Estimates, from a fitted model

For each compound: ML-estimated Debye temperature Θ_D [K]; ML-estimated volume per atom [Å³ per atom]; ML-estimated formation energy [eV/at.]; ML-estimated melting point [K]; ML-estimated compression modulus [gigapascals]
CeFe0.54Rh8.46Ge4: 305 14.9 -0.64 1588 190
Ti5Al0.99Pt0.01Ge2: 464 16.3 -0.63 1984 130
Fe₇Tb₂B₃: 434 12.4 -0.30 1660 150
MnSrTeO₆: 413 13.4 -2.03 1683 100
SnTi4Sb2: 293 19.3 -0.61 1748 110
Ta₂B₂Ru: 477 11.7 -0.71 2771 300
Fe₁.₂Ni₁.₈P: 395 11.3 -0.45 1283 190
PPd₂In: 222 16.3 -0.55 1137 130